Estimates for ideal, clean interfaces

YSi(001) [Cmcm] on top of MnPt(110) [P4/mmm] / surrogate r²SCAN+rVV10 / work of separation (WoS) 2.84 J m-2
C2/m Ga4GeO8(001) on Fdd2 Sr3As4(110) / surrogate r²SCAN+rVV10 / work of separation (WoS) 1.19 J m-2
HoS(100) [Fm-3m] on top of YH2(111) [Fm-3m] / surrogate r²SCAN+rVV10 / work of separation (WoS) 0.94 J m-2
Tl(10-11) [P63/mmc] on top of PdGe(111) [Pnma] / surrogate r²SCAN+rVV10 / work of separation (WoS) 1.68 J m-2